Machine-learning estimates:

tetragonal Sc6C2Bi3 (I4/mmm, #139), neutral scandium vacancy (V_Sc), Sc-rich / ML-r2SCAN meta-GGA / defect formation energy: 2.01 eV
hexagonal Cs2Na11Ag2P5 (P63/mmc, #194), neutral silver vacancy (V_Ag), Ag-rich / ML-r2SCAN+rVV10 / defect formation energy: 1.31 eV
rhombohedral LuPt2Cu3 (R3m, #160), neutral lutetium vacancy (V_Lu), Lu-rich / ML-r2SCAN meta-GGA / defect formation energy: 4.04 eV
orthorhombic Mg3NiRhO6 (Amm2, #38), neutral nickel vacancy (V_Ni), Ni-rich / ML-r2SCAN+U / defect formation energy: 3.17 eV